Estimated by a model fitted to DFT

orthorhombic Pd3Te2(110) on monoclinic Y2Si2O7(110) by ML-predicted r2SCAN+rVV10 (remark: this method failed a lab check: work of separation) → work of separation 0.6 J/m²
perovskite KMgH3(110) on antifluorite K2Te(110) by ML-predicted r2SCAN+rVV10 → work of separation 0.5 J/m²